Approximate values from a learned model (not first-principles results)

amorphous Ge0.89Mg0.11O1.89 | ML-r²SCAN (remark: a learned potential made the glass) | static relative permittivity εr 6.7
TiSe2–monolayer WS2 interface | ML-r²SCAN+rVV10 | work of separation without relaxation 0.3 J/m²